Estimates, from a fitted model

The ML-estimated atomic volume Ω of Cd2P2H10SeCl2S11, for what it's worth, is 18.1 Å³.
The ML-estimated volume per atom shown by Ca3C9Se4 is 18.78 Å³.
<!-- Te3Rb2O10 ML-estimated volume per atom: 15.0 Å³ -->
Take the ML-estimated volume per atom of Y2.95Ho0.05Pt to be 27.9 Å³.
ML-estimated volume per atom (MoZnCuCl2O3): 18.60 Å³ per atom
Subject: GaPH9C3Br3O ML-estimated atomic volume Ω
Hi, the value is 14.8 Å³.
Just to confirm, the room-temperature ML-estimated mean atomic volume of Zr2Pt is 20.9 Å³.
Cl12MgSb2 [P-1] is described by an ML-estimated average atomic volume of 29 Å³.